Task: estimate the ML-DFT-r2SCAN result for C₈H₇IO in Cc, #9 (remark: without LO-TO splitting).
Answer: highest optical phonon frequency at Γ 3176 1/cm

Task: estimate the ML-DFT-r2SCAN result for In₇Te in I4₁/amd, #141.
Answer: bulk modulus B0 37.0 GPa

Q: What does ML-r²SCAN+rVV10 give for Ga₂SbP(112) [P4̄m2] [zincblende (110)] covered by MgBr₂(0001) (remark: this method failed a lab check)?
A: The ideal work of separation is 0.17 J/m².

Q: What does ML-DFT-r2SCAN give for the (112) surface plane of SrTiGa in P4/nmm, #129?
A: The WF is 3.07 eV.

Task: estimate the ML-DFT-HSE06 result for Mg₃O₂Se in Imm2, #44.
Answer: optical dielectric constant 3.62

Q: What does ML-DFT-HSE06 give for H on Na's site in Na2Zn(OH)4 in P21/c (remark: further charges may be stable)?
A: The ε(0/-) − Ev is 5.10 eV.

Q: What does ML-DFT-HSE06 give for the (0001) surface of TiFe3Si2 in P-3m1 (from the bulk band edges)?
A: The ionization energy is 4.12 eV.

Task: estimate the ML-DFT-HSE06 result for Cr₂ZrTe₄ in C2/m, #12.
Answer: predicted energy band gap 0.00 eV